Estimates for ideal, clean interfaces

| compound | method | work of separation [J/m²] |
|---|---|---|
| Pm3̄m LaMg(100) on top of P6₃mc Ru₇B₃(101̄0) | ML-r2SCAN+rVV10 | 3.87 |
| Pbam Ca2SnO4(101) on R-3m AgInO2(01-12) | ML-r2SCAN+rVV10 | 1.25 |